Surrogate-model predictions

zinc-blende ZnS (F-43m), vacancy-mediated Sr diffusion on the Zn sublattice, 2- charge state by ML-estimated r2SCAN => migration barrier 1.77 eV
alpha-quartz SiO2 (P3_221), Si-site As paired with Si-site Sb by ML-predicted HSE06 (remark: shallow levels aren't counted) => transition level (2−/0) below Ec 2.1 eV